Approximate values: calculated results with some random noise added.

Turning to Ge on Si's site next to S on O's site in alpha-quartz SiO2 (P3221), the approximate HSE06 (+1/0) level relative to the valence band maximum amounts to 1.04 eV.
Result for Ag on Cd's site next to a vacancy of Te in zinc-blende CdTe (F-43m), approximate r2SCAN level, association energy (positive if bound) for Ag_{Cd}′ + v_{Te}•• → (Ag_{Cd}-v_{Te})•: 0.62 eV.
What does approximate r²SCAN+rVV10 with HSE06 band edges give for the valence band offset Ev(bottom layer) − Ev(top layer) of monolayer SnS₂ stacked on monolayer MoO₃ (remark: this method failed a lab check: barrier for holes)? about -1.9 eV.
We report the approximate HSE06 with spin–orbit coupling valence band offset Ev(first layer) − Ev(second layer) for In₀.₆₈₇₅Al₀.₃₁₂₅As₀.₆₈₇₅Sb₀.₃₁₂₅/In₀.₈₁₂₅Al₀.₁₈₇₅As₀.₈₁₂₅Sb₀.₁₈₇₅, strained to InAs (001) as about 0.00 eV.
Density functional theory with approximate HSE06 with spin–orbit coupling puts the conduction band offset Ec(second layer) − Ec(first layer) for In₀.₄₃₇₅Ga₀.₅₆₂₅Sb/InSb, strained to In₀.₆₈₇₅Al₀.₃₁₂₅Sb (001) (remark: a layer has next to no gap) at about 0.01 eV.
Within the approximate HSE06 approximation, the (0/−1) level's depth below the conduction band minimum for a substitutional titanium impurity at the hafnium site complexed with a substitutional scandium impurity at the hafnium site (Ti_{Hf}–Sc_{Hf}) in o-hafnium(IV) oxide (Pca2₁, No. 29) takes the value 4.87 eV.
Entry for zirconium diffusing interstitially in bulk 2H-moly disulfide (P6₃/mmc, No. 194, q=+2, unpaired electrons: 2) (remark: r2SCAN's barrier changed by -0.22 eV from the smaller supercell to the larger, so it may not be converged in the cell's size; The lowest form's or the saddle's largest moves, in the smaller cell and then in HSE06, add up to over 0.8 Å, so HSE06's value is less sure): approximate r2SCAN migration barrier within the (0 0 1) plane = about 1.5 eV.
For a hydrogen interstitial defect complexed with a substitutional aluminum impurity at the silicon site (Hᵢ–Al_{Si}) in zircon-type ZrSiO₄, the association energy (positive if bound) for neutral defects expected from approximate HSE06 is 6.21 eV.
Entry for the chlorine–vacancy pair moving on the oxygen sublattice in rhombohedral lanthanum aluminium oxide (R-3c, No. 167, q=+3) (remark: The guest and the vacancy have formal charges of one sign, so they may repel, and be kept together only by the definition): approximate r2SCAN highest transition state energy for dopant hopping = 0.9 eV.
Checked the approximate HSE06 highest transition state energy for dopant hopping for the nitrogen–vacancy pair moving on the oxygen sublattice in monoclinic zirconium(IV) oxide (P2₁/c, No. 14, q=+1) and got about 1.92 eV.
The approximate r2SCAN value of the migration barrier ΔEm in all three dimensions (upper limit) for titanium diffusing interstitially in zircon-type ZrSiO₄ (I4₁/amd, No. 141, q=+2, unpaired electrons: 2) is 2.63 eV.
The approximate HSE06 number for the association energy (positive if bound) for neutral defects of a hydrogen interstitial defect complexed with a gallium antisite on the arsenic site (Hᵢ–Ga_{As}) in gallium monoarsenide is about 2.9 eV.
Approximate HSE06 puts the metastable (+1/0) level relative to the valence band maximum for Ca on Zr's site next to a vacancy of O in monoclinic ZrO2 (P21/c) at about 0.6 eV.
